Within ML-r2SCAN+rVV10 with HSE06 band edges, the Cu3Au(111)/ML GaTe junction (remark: this method failed a lab check) is found to have an n-type barrier height of 0.55 eV.
Within ML-DFT (r2SCAN), Al5Zn2Ge2N9 (space group Pc) is found to have a direction-averaged phonon thermal conductivity of the isotopically pure crystal at 300 K from the Boltzmann transport equation with r2SCAN of 73 W/(m·K).
Within ML-DFT (r2SCAN), the (113) surface of Ba3Sr9Hf4O20 (space group P4/mmm) is found to have an ionization potential of 3.72 eV.
Zn6VO4(AsO4)3 (space group P1) was studied in ML-DFT (r2SCAN), where its effective mass of a hole (m*h) equals 8.0 m_0.
Within ML-r2SCAN with HSE06's shift, niobium-germanium-selenium glass (63 at.% Nb, 11 at.% Ge and 26 at.% Se) (remark: a learned potential made the glass; this method failed a lab check) is found to have an estimated Tauc-plot optical bandgap of 2.61 eV.
Na2LiScCl6 (space group R3) was studied in ML-DFT (r2SCAN), where its me* equals 17.0 m_0.
The scandium–niobium anti-site defect pair in scandium niobate (ScNbO4) (space group C2/c) (charge: 0) was studied in ML-DFT (r2SCAN), where its defect formation energy E_form of a closely spaced antisite pair equals 1.17 eV.
ZnRuSO6 (space group P312) was studied in ML-DFT (r2SCAN) (remark: without LO-TO splitting), where its highest-frequency Γ mode without LO–TO splitting equals 859 cm-1.